Values estimated by a neural network for known or invented materials (not first-principles results).

ML-r2SCAN run on Ti3Nb on amorphous HfO2 with 7 O/nm² between them (remark: a learned potential made the glass) finished: unrelaxed work of separation = 3.41 J/m²